Machine-learning estimates, not calculations

Crystal, Symmetry, Case, Method, Energy released by the reaction Li_Hf(-3) + N_O(+2) → Li_Hf–N_O(-1) [eV]
monoclinic HfO2, P21/c, single Li atom replacing Hf next to a single N atom replacing O, ML-predicted HSE06, 2.55